crystal & space group & method & electronic dielectric constant \\
\hline
Rb2ThO3 & C2/m & ML-PBE0 & 3.15 \\